C$_{12}$H$_{12}$Cl$_2$CdN$_2$ (space group C2/m, No. 12) was studied in ML-r2SCAN+rVV10, where its energy of the next conduction band above the lowest one equals 0.10 eV.
Mg$_3$AlPt$_2$ (space group Cmmm, No. 65) was studied in ML-DFT-r2SCAN, where its Im ε$_{inter}$ at ħω = 1.5 eV equals 22.0.
Within ML-DFT-r2SCAN, SrIrZnCu (space group Cmc2$_1$, No. 36) is found to have an Im ε$_{inter}$ at ħω = 0.5 eV of 50.
Within ML-r2SCAN+rVV10, Ba (110) deposited on Mo-terminated MoC (0001) (remark: this method failed a lab check) is found to have a min(W$_{sep}$, 2γ_metal) of 0.79 J/m2.
SrAu$_2$InSn (space group P4/nmm, No. 129) was studied in ML-DFT-r2SCAN, where its atomization energy per atom with SOC equals 3.48 eV atom⁻¹.
Within ML-DFT-r2SCAN, AgS (space group P6$_3$/mmc, No. 194) is found to have a Young's modulus (Y) of 35.5 GPa.
Within ML-r2SCAN+rVV10 shifted to the HSE06 gap, C$_6$H$_8$NaIN$_2$ (space group P$\bar{1}$, No. 2) is found to have a linear absorption coefficient (direct transitions, 589 nm) of 0.0 per μm.
Bi$_4$As$_2$PO$_8$ (space group R3, No. 146) was studied in ML-DFT-r2SCAN, where its atomization energy per atom with SOC equals 3.85 eV atom⁻¹.
Sr$_3$TaAs$_3$O (space group Pnma, No. 62) was studied in ML-r2SCAN+rVV10, where its predicted lowest direct bandgap including spin-orbit interaction equals 1.55 eV.
CsAg$_3$O$_2$ (space group Ibam, No. 72) was studied in ML-DFT-r2SCAN, where its electron mass parallel to the c-axis equals 1.05 m0.
Within ML-DFT-r2SCAN, Rh$_2$Zn (space group I4/mmm, No. 139) is found to have a Fermi velocity v$_F$ (rms) of 4.01 ×10⁵ m/s.
ordered MgSn$_{0.5}$Ge$_{0.5}$P$_2$ (space group I$\bar{4}$, No. 82) was studied in ML-DFT-r2SCAN, where its largest electromechanical coupling k_t² equals 0.18 %.